Machine-learning estimates, not calculations

compound	functional	remark	work of separation [J/m²]
I4/mmm MoSi2 (101) on a R-3m BaGeF6 (11-20) substrate	surrogate r²SCAN+rVV10	this method failed a lab check: work of separation	0.71
I4/mmm TiH2 (101) on an I41/amd SrCu2O2 (100) substrate	surrogate r²SCAN+rVV10	this method failed a lab check: work of separation	1.18
P4/mmm TiAlN2 (110) [rock salt (100)] on an Ima2 Sr2In2O5 (100) substrate	surrogate r²SCAN+rVV10	this method failed a lab check: work of separation	2.2
RuO2 (100) (rutile structure)/Au (001) interface	surrogate r²SCAN+rVV10	this method has passed no lab check, and failed one on pairs that react	1.01
P4/mmm MnPt(101) on P212121 BaSiO3(001)	surrogate r²SCAN+rVV10	this method failed a lab check: work of separation	0.94
I41md TaAs (103) on a P-6m2 WC (10-10) substrate	surrogate r²SCAN+rVV10	-	2.22
Fm-3m K2S(110) on P-43m Cu3NbS4(110)	surrogate r²SCAN+rVV10	-	1.23
Fm-3m YSb (100) on an Im-3m Ta (100) substrate	surrogate r²SCAN+rVV10	-	2.07